Surrogate-model predictions

3C-SiC (F-43m), B on Si's site next to Ru on Si's site
functional: ML-estimated HSE06
remark: shallow levels aren't counted
acceptor ionization energy (0/−1): 2.02 eV

sapphire (aluminium oxide), F–O defect pair (Fᵢ–Oᵢ)
functional: ML-predicted HSE06
remark: shallow levels aren't counted
(−1/−3) transition level above the valence band: 4.52 eV

quartz (silicon dioxide) (P3₂21), vacancy–Cr defect pair (V(Si)–Crᵢ)
functional: estimated HSE06
remark: shallow levels aren't counted
(+1/0) donor level above the valence band: 2.83 eV

hafnium dioxide (Pca2₁), Ca–Fe defect pair (Ca(Hf)–Feᵢ)
functional: estimated HSE06
remark: shallow levels aren't counted
(−1/−2) double acceptor level above the valence band: 4.07 eV

elemental silicon, Cr–F defect pair (Crᵢ–Fᵢ)
functional: ML-HSE06
remark: shallow levels aren't counted
(+2/0) transition level above the valence band: 0.24 eV